Machine-learning estimates, not calculations

1. ZrO2 (P42/nmc), In migration by the interstitial mechanism, tetragonal, charge +3: estimated HSE06 activation energy for migration 2.03 eV
2. Al2O3 (R-3c), vacancy-mediated Nb diffusion, corundum, on Al's site, paired with a vacancy of Al, charge -1: surrogate r2SCAN rate-limiting migration barrier 2.78 eV
3. Ga2O3 (C2/m), substitutional Nb on the Ga sublattice diffusing with a Ga vacancy with charge -3, β-phase: surrogate r2SCAN long-range migration barrier 2.2 eV
4. Si, Ga on Si moving with a neighbouring V_Si, q = +1, diamond-cubic: surrogate HSE06 migration barrier 1.51 eV
5. rock-salt MgO, 0 state of Pt_int: surrogate r2SCAN migration barrier 0.69 eV
6. Ag, Cr on Ag moving with a neighbouring V_Ag, fcc: ML-r2SCAN rate-limiting migration barrier 0.57 eV
7. SnO2 (P42/mnm), C migration by the interstitial mechanism, rutile, charge 0: surrogate r2SCAN energy barrier for diffusion (excluding formation) 1.69 eV
8. Y2O3 (Ia-3), Cl migration by the interstitial mechanism, bixbyite, charge +1: surrogate r2SCAN energy barrier for diffusion (excluding formation) 1.58 eV
9. zinc-blende InP, Lu in interstitial configuration in charge state +1: ML-HSE06 migration barrier 1.28 eV
10. crystalline InGaZnO4, with Ga and Zn ordered in rows, interstitial H carrying total charge -1: estimated r2SCAN energy barrier for diffusion (excluding formation) 1.04 eV
11. LaAlO3 (R-3c), N migration by the interstitial mechanism, rhombohedral, charge +3: estimated HSE06 activation energy for migration 1.57 eV
12. BAs (F-43m), vacancy-mediated copper diffusion, zinc-blende, on B's site, paired with a vacancy of B, charge -1: ML-estimated r2SCAN migration energy 3.47 eV
13. Si2N2O, 0 state of Se(N) diffusing via V(N), orthorhombic: estimated r2SCAN migration energy 4.69 eV
14. SiGe (F-43m), Ag_int(0), ordered zinc-blende: estimated HSE06 migration enthalpy 0.55 eV
15. CaF2, B_i in charge state +1, fluorite-type: ML-HSE06 kinetic barrier to long-range diffusion 0.99 eV
16. TaC (Fm-3m), F(Ta) diffusing via V(Ta), rock-salt: estimated r2SCAN energy barrier for diffusion (excluding formation) 4.72 eV